Values estimated by a neural network for materials that may not exist:

cubic La8AlIn4Si3 (Fm-3m) | ML-r²SCAN | real part of the relative permittivity at 633 nm 0
monoclinic Pt8InAl2 (C2/m) | ML-r²SCAN | real part of the relative permittivity at 633 nm -7
orthorhombic Dy2MgSc2Ag (Pnma) | ML-r²SCAN | real part of the relative permittivity at 633 nm -4
tetragonal BaCa4Ti5 (P4/mmm) | ML-r²SCAN | real part of the relative permittivity at 633 nm -5